# Surrogate-model predictions for materials that may not exist (not first-principles results)

[ML-r2SCAN+rVV10 shifted to the HSE06 gap] GaPH12C4BrCl3 (space group P1): predicted absorption onset relative to the band gap = 0.099 eV